# A fitted model's guesses for possibly hypothetical materials (not first-principles results)

BaSr2O3 (space group P-3m1) | ML-r²SCAN | mean linear CTE at room temperature: 13.5 ×10⁻⁶ K⁻¹
monolayer α-In2Se3 (tetrahedral In down) on VSe2 | ML-r2SCAN+rVV10 with HSE06 band edges (remark: this method failed a lab check) | electron injection barrier: 1.12 eV
R-3 CaPdF6(01-12) on P3221 GeO2(10-10) | ML-r2SCAN+rVV10 (remark: this method failed a lab check) | work of separation: 1.41 J/m2
Ca7BeMo8O32 (space group P1) | ML-r²SCAN | isotropic average of the lattice thermal conductivity tensor at room temperature without isotopic disorder (phonon Boltzmann equation, r2SCAN meta-GGA): 1.79 W/mK
ordered In0.25Ga0.75Sb (space group C2), (100) surface | ML-r2SCAN+rVV10 | surface energy σ: 0.63 J/m2
Ni2(NH2)F3 (space group C2), (10-1) surface | ML-r²SCAN | surface energy σ: 0.44 J/m2
Na2HgF4 (space group Fd-3m) | ML-r2SCAN+rVV10 | hole effective mass mp*: 5.0 m₀
amorphous Si48Ir38Y10B4 oxynitride with 45% N | ML-r²SCAN (remark: a learned potential made the glass) | static relative permittivity εr: 12.0
non-crystalline Se0.44Ge0.37Te0.19 | ML-r²SCAN (remark: a learned potential made the glass) | static relative permittivity εr: 14.0
MoSe2 (0001)/YPO4 (110) interface, lattice match 2 | ML-r2SCAN+rVV10 (remark: this method failed a lab check) | work of separation: 0.30 J/m2
GeW2O6 (space group P4_2/mnm) | ML-r²SCAN | shear elastic modulus: 124 GPa
GaP/Al0.9375In0.0625P heterojunction, (001) orientation, at the in-plane lattice constant of GaAs | ML-HSE06 + spin-orbit coupling (remark: this method failed a lab check) | conduction band offset of In0.0625Al0.9375P with respect to GaP: -0.28 eV
ScAs (100)/SiO2 (101) (P4_12_12) Schottky contact | ML-r2SCAN+rVV10 with HSE06 band edges (remark: this method failed a lab check) | electron injection barrier: 3.06 eV
Sr2Bi8Pd5Rh (space group Imm2) | ML-r²SCAN | formation enthalpy: -0.45 eV/atom
PdAlO3 (space group P2/c), (21-1) surface | ML-r²SCAN | surface energy σ: 1.45 J/m2
CuMnCl3 (space group P2), (110) surface | ML-r²SCAN | VBM depth below vacuum: 5.72 eV